Properties predicted by machine learning for known or invented materials:

We ran ML-r²SCAN on Ni18Ge7Si2 [No. 187] and found that its wavelength of the reflectance dip is 440 nm.
When SrIrGe [Ama2] is calculated with ML-r²SCAN, the wavelength of the reflectance dip is 448 nm.
We ran ML-r2SCAN+rVV10 on V2Te2PtC2 [No. 2] and found that its wavelength of the reflectance dip is 522 nm.
We ran ML-r²SCAN on YRh2IrGa4 [R-3m] and found that its wavelength of the reflectance dip is 503 nm.
When Rh12AuPt3 [No. 123] is calculated with ML-r²SCAN, the wavelength of the reflectance dip is 421 nm.
We ran ML-r²SCAN on Nb8Al [No. 69] and found that its wavelength of the reflectance dip is 414 nm.
We ran ML-r²SCAN on Mg2MnAg5 [No. 55] and found that its wavelength of the reflectance dip is 497 nm.
When SrNiCuAs2 [No. 119] is calculated with ML-r²SCAN, the wavelength of the reflectance dip is 438 nm.
When CuMnTcSi [No. 216] is calculated with ML-r²SCAN, the wavelength of the reflectance dip is 461 nm.
We ran ML-r2SCAN+rVV10 on Sn2GeSe3 [No. 71] and found that its wavelength of the reflectance dip is 511 nm.
When LaPd3P2 [No. 74] is calculated with ML-r²SCAN, the wavelength of the reflectance dip is 538 nm.
When Cu2SnTe3 [No. 44] is calculated with ML-r2SCAN+rVV10, the wavelength of the reflectance dip is 597 nm.
When CaLa3Ni [No. 221] is calculated with ML-r²SCAN, the wavelength of the reflectance dip is 469 nm.
We ran ML-r²SCAN on La2CaCu [No. 123] and found that its wavelength of the reflectance dip is 438 nm.
We ran ML-r²SCAN on ScZrMnNi [P4mm] and found that its wavelength of the reflectance dip is 442 nm.
When MgCrRh4In2 [No. 123] is calculated with ML-r²SCAN, the wavelength of the reflectance dip is 462 nm.
When NiIrSb2 [P-3m1] is calculated with ML-r²SCAN, the wavelength of the reflectance dip is 429 nm.
When Zn5RhNi4 [No. 123] is calculated with ML-r²SCAN, the wavelength of the reflectance dip is 411 nm.
We ran ML-r²SCAN on ScNi2Ir [No. 123] and found that its wavelength of the reflectance dip is 667 nm.
We ran ML-r²SCAN on ZrMo [Pm-3m] and found that its wavelength of the reflectance dip is 498 nm.
When LaAu3C3 [No. 156] is calculated with ML-r²SCAN, the wavelength of the reflectance dip is 471 nm.
When Ba2ScPt2 [No. 66] is calculated with ML-r²SCAN, the wavelength of the reflectance dip is 438 nm.
We ran ML-r²SCAN on Ti4Rh5B [No. 123] and found that its wavelength of the reflectance dip is 599 nm.
We ran ML-r²SCAN on ZrPt2Y3 [No. 191] and found that its wavelength of the reflectance dip is 453 nm.
When PrIn2Ga2 [No. 139] is calculated with ML-r²SCAN, the wavelength of the reflectance dip is 491 nm.
We ran ML-r²SCAN on Zr2ScRh4Sb3 [No. 115] and found that its wavelength of the reflectance dip is 627 nm.
We ran ML-r²SCAN on CuYAs2 [No. 62] and found that its wavelength of the reflectance dip is 501 nm.
When F5Rh5Pt2 [No. 12] is calculated with ML-r²SCAN, the wavelength of the reflectance dip is 495 nm.
When BaAuZn [No. 44] is calculated with ML-r²SCAN, the wavelength of the reflectance dip is 573 nm.
We ran ML-r²SCAN on Ba5MgZn4 [P4/mmm] and found that its wavelength of the reflectance dip is 707 nm.
When Mg2Pd5Pt5 [No. 88] is calculated with ML-r²SCAN, the wavelength of the reflectance dip is 479 nm.
When Ga2BiSb [No. 115] is calculated with ML-r2SCAN+rVV10, the wavelength of the reflectance dip is 519 nm.